Surrogate-model predictions

Calculations on an extra, interstitial Fe atom beside substitutional Ti on the Al sublattice in alpha-Al2O3 with ML-predicted HSE06 yield a binding energy (positive if they attract) (Fermi level at mid-gap) of 0.53 eV. Calculations on a Be_Ga substitution paired with a H interstitial in wurtzite GaN with ML-estimated HSE06 yield a binding energy (positive if they attract) (Fermi level at the valence band's top) of 1.24 eV. With ML-HSE06, we obtain for the Pd_C-Fe_i pair in 4H-SiC in P63mc a binding energy of the pair in charge state +2 of 0.64 eV. Calculations on Y on the Hf sublattice and the As_Hf substitutional defect side by side in monoclinic HfO2 with ML-HSE06 yield an energy gain upon As_Hf(+1) + Y_Hf(0) → As_Hf–Y_Hf(+1) of 0.54 eV. Calculations on a complex of a vacant O site and a H_i interstitial in α-quartz SiO2 with estimated HSE06 yield a binding energy in the neutral charge state of 1.08 eV.